Estimates, from a fitted model

# ML-estimated band gap [eV]; ML-estimated thermal conductivity [W/(m K)]; ML-estimated modulus of compression [GPa]; ML-estimated Debye temperature [K]; ML-estimated volume per atom [Å³ per atom]
Na0.08Li0.92HoP4O12, 7.92 2.1 60 465 12.5
NaBr3Se5, 1.90 0.70 13.5 137 30
SrAlSiH0.85F0.15, 0.63 3.0 48.6 393 19.5
Pb0.61Ge0.39Se, 0.59 0.58 42.2 172 27
LiNiP0.75As0.25O4, 4.77 3.5 103 606 10.0
K3Nb2AsS11 (Cc), 2.05 1.0 19.6 224 25
As0.01P0.99, 0.40 21 25.6 302 19.8
KBaNbSe4, 2.16 0.9 19.1 156 32
Na1.6Ag0.4CaV4O12, 2.34 1.9 54 381 14.2
In2FeS3.8Se0.2, 1.39 2.1 55 257 22
Sr0.94Ca0.06AgN, 0.99 2.0 72 273 19.4
AlBr3C2O6Te, 3.90 1.5 15.7 208 19.9
Rb3Cu2Tl5S10, 1.47 0.54 24.4 166 27
RbAgTe, 1.40 1.0 24.5 159 33
AuIn2PSe7, 1.69 0.79 28.8 164 26
Li3AlTe2.7Se0.3, 2.81 1.7 27.1 211 26
Ge0.35Sn0.65O2, 3.91 38 217 597 11.0
Li0.66Ag0.34InSe2 (Pna21), 1.92 1.2 38.0 206 26
Na3SmAs1.9Si0.1S8, 2.29 0.9 25.3 230 24
Li3ScSi2O7, 6.87 3.5 100 700 10.7
AgS2Y, 2.59 1.2 61 244 23
Mg3AgPS6, 3.08 1.1 49.7 301 21
InGaTe3, 1.06 0.9 27.8 174 33
Be8Cs3Ga3Te20Zn6, 2.07 2.1 37.2 214 28